Task: estimate the ML-r²SCAN result for Ag4 Ga6 Pt7 in Fdd2.
Answer: bulk modulus 154 GPa

Task: estimate the ML-r²SCAN with HSE06's shift result for amorphous Al51Nb38Ni11 oxide (remark: a learned potential made the glass; this method failed a lab check).
Answer: estimated Tauc gap 4.31 eV